# ML estimates for possibly hypothetical materials

ML-r2SCAN+rVV10 predicts that Sc3TiFeAg3Sb4 in R3m, rhombohedral has a highest magnetic moment on any atom of 2.3 μB.
ML-r2SCAN gives Sc5TiIn13Cu6 in P42/mmc, tetragonal a spectral width of the hyperbolic regime of 0.00 eV.
ML-r2SCAN+rVV10 predicts that Re(0001)/Li2O(111) (remark: this method failed a lab check) has a wetting angle θ of 142 °.
ML-r2SCAN gives ordered ZnGeAs1.5P0.5 in C2, monoclinic a mean polar LO phonon energy of 35 meV.
ML-r2SCAN gives SrPdCuP2 in I-4m2, tetragonal a smallest intraband plasma frequency of 4.1 eV.
ML-r2SCAN+U shifted to the HSE06 gap predicts that La3FeCr2O12 in C2/c has a direct-transition absorption onset at α = 10 × 10⁴ cm⁻¹ of 3.6 eV.
ML-r2SCAN predicts that BaCa2O3 in Cmmm, orthorhombic has a F_vib(298 K) of 7 meV/atom.
ML-r2SCAN+U predicts that TlSb3O6 in C2/m, monoclinic has a splitting between the lowest and second-lowest conduction bands of 0.4 eV.